Estimated by a model fitted to DFT

ML-predicted DFT-HSE06 run on Si2N2O (Cmc21), interstitial Cu next to interstitial Li finished: E_bind (energy released on pairing) for (Cu_i–Li_i)²⁻ formed from Cu_i⁻ + Li_i⁻ = 0.04 eV